Estimated by a model fitted to DFT

ML-estimated r2SCAN+rVV10 gives thorium mononitride (100) (Fm-3m) on zirconia(101) (P42/nmc) (remark: this method failed a lab check: work of separation) a work of separation of 1.5 J/m². ML-estimated r2SCAN+rVV10 gives YZn(110) (Pm-3m) on Ir2Si(010) (Pnma) a work of separation of 3.9 J/m². ML-estimated r2SCAN+rVV10 gives the cerium(111)/palladium monosilicide (011) interface (remark: this method has passed no lab check, and failed one on pairs that react) a work of separation of 3.2 J/m². ML-estimated r2SCAN+rVV10 gives MgAg(111) (Pm-3m) on sodium fluoride (100) (Fm-3m) (remark: this method failed a lab check: work of separation) a work of separation of 0.5 J/m². ML-estimated r2SCAN+rVV10 gives Fd-3m LaMg2(110) on Imma BaAg2(112) a work of separation of 1.5 J/m². ML-estimated r2SCAN+rVV10 gives Fm-3m Pt(100) on R-3m PtTe(0001) a work of separation of 2.3 J/m². ML-estimated r2SCAN+rVV10 gives hafnium ditelluride (0001) (P-3m1) on titanium disilicide (001) (Cmcm) a work of separation of 0.5 J/m². ML-estimated r2SCAN+rVV10 gives the AgMg(110)/layered boron nitride-type boron nitride (0001) interface (remark: this method failed its lab check) a work of separation of 0.3 J/m². ML-estimated r2SCAN+rVV10 gives pentatantalum trisilicide (110) (I4/mcm) on ruthenium diboride (001) (Pmmn) a work of separation of 5.2 J/m². ML-estimated r2SCAN+rVV10 predicts that R-3m SnSb2Te4(0001) on P63/mmc SrCuAs(10-12) has a work of separation of 0.7 J/m². ML-estimated r2SCAN+rVV10 predicts that the Cu3Au(111)/gallium nitride (11−20) interface (remark: this method failed its lab check) has a work of separation of 1.6 J/m². ML-estimated r2SCAN+rVV10 predicts that V3Sn(100) (Pm-3n) on palladium monogermanide (101) (Pnma) has a work of separation of 3.1 J/m². ML-estimated r2SCAN+rVV10 predicts that Ga7Te10(01-12) (R32) on cuprous oxide (110) (Pn-3m) has a work of separation of 1.1 J/m². ML-estimated r2SCAN+rVV10 predicts that As2SO6(001) (P21212) on barium germanate (001) (P212121) has a work of separation of 0.5 J/m². ML-estimated r2SCAN+rVV10 predicts that CoAl(110) on VC(110) (rock salt structure) (remark: this method has passed no lab check, and failed one on pairs that react) has a work of separation of 4.3 J/m². ML-estimated r2SCAN+rVV10 gives the yttrium(0001)/β-silicon nitride-type silicon nitride (10−10) interface (remark: this method failed its lab check) a work of separation of 3 J/m². ML-estimated r2SCAN+rVV10 predicts that copper tantalum sulfide (100) (P-43m) on SrCaSi(001) (Pnma) has a work of separation of 1.5 J/m². ML-estimated r2SCAN+rVV10 gives magnesium bromide (0001) (P-3m1) on antimony telluride (0001) (R-3m) a work of separation of 0.2 J/m². ML-estimated r2SCAN+rVV10 gives bismuth ruthenate (100) (Fd-3m) on molybdenum phosphide (10-10) (P-6m2) a work of separation of 1.4 J/m². ML-estimated r2SCAN+rVV10 gives the lanthanum(111)/palladium monosilicide (111) interface (remark: this method has passed no lab check, and failed one on pairs that react) a work of separation of 3 J/m². ML-estimated r2SCAN+rVV10 predicts that scandium monosulfide (100) (Fm-3m) on lanthanum oxyorthosilicate (100) (P21/c) (remark: this method failed a lab check: work of separation) has a work of separation of 1 J/m². ML-estimated r2SCAN+rVV10 gives K(110) on N-ended Ti3AlN(111) (antiperovskite structure) (remark: this method has passed no lab check, and failed one on pairs that react) a work of separation of 1.1 J/m². ML-estimated r2SCAN+rVV10 predicts that YPt2(110) (Fd-3m) on platinum dioxide (010) (Pnnm) (remark: this method failed a lab check: work of separation) has a work of separation of 4.8 J/m². ML-estimated r2SCAN+rVV10 gives lanthanum monosulfide (100) (Fm-3m) on AgIn5Se8(001) (P-42m) (remark: this method failed a lab check: work of separation) a work of separation of 1.1 J/m². ML-estimated r2SCAN+rVV10 gives Im-3m Fe(110) on Pm-3m KMgH3(110) (remark: this method failed a lab check: work of separation) a work of separation of 1.8 J/m². ML-estimated r2SCAN+rVV10 predicts that chromium monoboride (111) (Cmcm) on niobium nitride (10-10) (P-6m2) has a work of separation of 2.7 J/m². ML-estimated r2SCAN+rVV10 predicts that Hf5Ge3(10-10) (P63/mcm) on LaRh2(110) (Fd-3m) has a work of separation of 4.9 J/m². ML-estimated r2SCAN+rVV10 gives dicobalt silicide (100) (Pnma) on Cu2CdSiTe4(110) (I-42m) (remark: this method failed a lab check: work of separation) a work of separation of 2 J/m². ML-estimated r2SCAN+rVV10 predicts that silica(01-11) (P3221) on RbSmO2(0001) (R-3m) has a work of separation of 0.8 J/m². ML-estimated r2SCAN+rVV10 gives zirconium diboride (10-11) (P6/mmm) on TmTl(111) (Pm-3m) a work of separation of 2.5 J/m². ML-estimated r2SCAN+rVV10 gives titanium carbide (100) (Fm-3m) on Hf5Te4(110) (I4/m) a work of separation of 1.3 J/m². ML-estimated r2SCAN+rVV10 gives copper(110) (Fm-3m) on LaMg2(111) (Fd-3m) a work of separation of 2.6 J/m².